Surrogate-model predictions

## monoclinic HfO2, interstitial copper atom adjacent to an interstitial sodium atom
surrogate DFT-HSE06 results
binding energy (positive if they attract) (Cu_i(-1) + Na_i(0) → Cu_i–Na_i(-1)): 0.48 eV

## 4H-SiC (space group P63mc), interstitial hydrogen atom adjacent to an interstitial nickel atom
ML-DFT-HSE06 results
binding energy (positive if they attract) (H_i(+1) + Ni_i(0) → H_i–Ni_i(+1)): 0.87 eV

## GaN, calcium-for-gallium substitution adjacent to a lutetium-for-gallium substitution
estimated DFT-HSE06 results
binding energy (positive if they attract) (Ca_Ga(-1) + Lu_Ga(0) → Ca_Ga–Lu_Ga(-1)): -0.05 eV

## bixbyite Sc2O3, zinc-for-scandium substitution adjacent to an interstitial lithium atom
surrogate DFT-HSE06 results
remark: shallow levels aren't counted
transition level above valence band (0/-2): 5.28 eV

## alpha-quartz SiO2 (space group P3221), zinc-for-silicon substitution adjacent to a zirconium-for-silicon substitution
estimated DFT-HSE06 results
binding energy (positive if they attract) (Zn_Si(-1) + Zr_Si(0) → Zn_Si–Zr_Si(-1)): 0.4 eV

## hexagonal La2O3, interstitial hydrogen atom adjacent to an interstitial nitrogen atom
ML-predicted DFT-HSE06 results
binding energy (positive if they attract) (between neutral defects): 3.19 eV

## Ag, migration of the Ca_{Ag}–v_{Ag} pair
surrogate DFT-r2SCAN results
migration barrier: 0.82 eV

## bixbyite Y2O3, silicon-for-yttrium substitution adjacent to an interstitial potassium atom
ML-predicted DFT-HSE06 results
remark: shallow levels aren't counted
transition level above valence band (+3/+2): 0.48 eV

## alpha-Al2O3 (space group R-3c), fluorine-for-oxygen substitution adjacent to an antimony-for-aluminum substitution
ML-estimated DFT-HSE06 results
binding energy (positive if they attract) (between neutral defects): 2.32 eV

## CdTe, tungsten hopping between interstitial positions, charge state 0
ML-estimated DFT-r2SCAN results
migration barrier: 0.76 eV

## HfZrO4 (space group Pc), beryllium-for-hafnium substitution adjacent to an interstitial nitrogen atom, compositionally ordered alloy
ML-DFT-HSE06 results
remark: shallow levels aren't counted
transition level above valence band (-1/-3): 3.29 eV

## MgO, iodine-for-oxygen substitution adjacent to a scandium-for-magnesium substitution
ML-predicted DFT-HSE06 results
binding energy (positive if they attract) (between neutral defects): 1.39 eV

## Si, tungsten hopping between interstitial positions, charge state +2
surrogate DFT-HSE06 results
migration barrier: 1.66 eV

## AlN, arsenic-for-nitrogen substitution adjacent to a manganese-for-aluminum substitution
estimated DFT-HSE06 results
binding energy (positive if they attract) (As_N(0) + Mn_Al(0) → As_N–Mn_Al(0)): 1.03 eV

## ZnO, titanium-for-zinc substitution adjacent to an interstitial manganese atom
ML-estimated DFT-HSE06 results
binding energy (positive if they attract) (Ti_Zn(+1) + Mn_i(0) → Ti_Zn–Mn_i(+1)): 0.52 eV

## ceria (CeO2) (space group Fm-3m), germanium-for-cerium substitution adjacent to an interstitial iron atom
surrogate DFT-HSE06 results
remark: shallow levels aren't counted
transition level above valence band (+4/+3): 0.97 eV